Estimated by a model fitted to DFT

## Nb₃Sn(111) on TiRe(111)
ML-r2SCAN+rVV10 results
work of separation: 6.21 J/m^2

## Pm-3m LaB6(111) on Pm-3m BaSnO3(100)
ML-r2SCAN+rVV10 results
remark: this method failed a lab check: work of separation
work of separation: 1.74 J/m^2

## Co₂Si(001) on c-BN(100)
ML-r2SCAN+rVV10 results
remark: this method failed a lab check: work of separation
work of separation: 3.99 J/m^2

## CaZn₂As₂(0001) on SrS(100)
ML-r2SCAN+rVV10 results
work of separation: 0.59 J/m^2

## KLuS₂(101̄4) on Cu₂HgSiTe₄(110)
ML-r2SCAN+rVV10 results
work of separation: 0.51 J/m^2

## Y₄C₅(100) on FeRh(100)
ML-r2SCAN+rVV10 results
work of separation: 2.22 J/m^2

## Nb₃Te(100) on AuZn(110)
ML-r2SCAN+rVV10 results
work of separation: 2.74 J/m^2

## P63/mmc Tm(0001) on Pm-3m TbZn(110)
ML-r2SCAN+rVV10 results
work of separation: 2.41 J/m^2

## RbAlF₄(100) on K₂PdCl₄(111)
ML-r2SCAN+rVV10 results
work of separation: 0.39 J/m^2

## R-3m Sb2Te3(0001) on P21/c As2S3(010)
ML-r2SCAN+rVV10 results
work of separation: 0.24 J/m^2

## Cr(110) on SrS₂(001)
ML-r2SCAN+rVV10 results
remark: this method failed a lab check: work of separation
work of separation: 2.85 J/m^2

## I4/mcm Ni2B(101) on P42/mnm SnO2(100)
ML-r2SCAN+rVV10 results
remark: this method failed a lab check: work of separation
work of separation: 2.08 J/m^2